These notes report only estimates from a machine-learned model of what the named methods would give, not calculations or measurements. Some random noise has been added.

When the fluorine–zirconium complex (F_O–Zr_i) in beta-gallium(III) oxide is treated with ML-HSE, the pair binding energy (neutral defects, > 0 is attractive) is -0.67 eV.
Applied to interstitial Na next to interstitial Pd in C (Fd-3m), ML-HSE gives the complex binding energy for neutral defects (isolated defects minus complex) as 3.4 eV.
The ML-HSE prediction for the binding energy (positive if they attract) (between neutral defects) of a Sc interstitial defect adjacent to a vacant O site in rutile titanium(IV) oxide is -0.77 eV.
This section concerns a defect pair of O-site As and Na in an interstitial position in rhombohedral lanthanum aluminum oxide, whose binding energy (positive if they attract) (between neutral defects) in ML-HSE is about 4.5 eV.
System: an Ag–In defect pair (Ag_{i}–In_{Zr}) in ordered Hf0.5Zr0.5O2 (Pc, No. 7, alloy with ordered site occupancy); functional: ML-HSE; pair binding energy (neutral defects, energy cost of separating the pair): about 4.8 eV.
With the ML-HSE functional, the pairing energy (neutral defects, energy released on pairing) for the Ti$_\text{Ga}$-C$_\text{Sb}$ associate in zinc blende gallium antimonide (No. 216) works out to 1.32 eV.
The ML-HSE data give the association energy (neutral defects, positive = bound) for a pair made of Al on the Sn site and Li on the Sn site (Al_Sn–Li_Sn) in cassiterite (SnO2) as -0.2 eV.
Evaluating the pairing energy (isolated neutral defects minus neutral pair, positive if bound) for single-layer MoSe2 with Te on the Se sublattice sitting right next to C occupying one Se site with ML-HSE gives about 0.0 eV.
Note on a tungsten–zirconium defect pair (W_i–Zr_i) in zinc telluride (ZnTe): pairing energy (positive if bound) for neutral defects with ML-HSE is 1.2 eV.
For the binding energy (positive if they attract) (between neutral defects) of the S–Mn complex (S_i–Mn_i) in hexagonal lanthana (P-3m1), ML-HSE yields 3.6 eV.
Turning to Zr on Hf's site next to interstitial F in HfSiO4 (I41/amd), the ML-HSE binding energy for neutral defects (positive means attraction) amounts to about 1.91 eV.
Estimated binding energy (positive if they attract) (between neutral defects) for the W–La complex (WGe–LaGe) in α-quartz germanium(IV) oxide (ML-HSE): about 2.6 eV.
